francium tin cesium chloride (FrSnCsCl6) (space group P4/mmm, tetragonal) was studied in ML-DFT-HSE06, where its predicted E_gap equals 4.14 eV.